{"formula": "Y5ZnSb3", "sg": "P63/mcm, hexagonal", "xc": "ML-r²SCAN+rVV10", "ΔHf [eV atom⁻¹]": -1.02}
{"formula": "HBa2InO4", "sg": "P-1, triclinic", "xc": "ML-DFT-r2SCAN", "ΔHf [eV atom⁻¹]": -2.21}
{"formula": "Hg2ZnWO6", "sg": "Cmm2, orthorhombic", "case": "W vacancy defect", "xc": "an ML model of the study of a defect (r²SCAN, against HSE06's band edges)", "remark": "further charges may be stable", "defect formation energy (DFE) with EF at the center of the band gap, under defect-favoring growth conditions [eV]": 6.56}
{"formula": "ordered Al0.8Ga0.2N", "sg": "Pna21, orthorhombic", "case": "(100) surface plane", "xc": "ML-r²SCAN+rVV10", "E_vac − E_VBM [eV]": 5.82}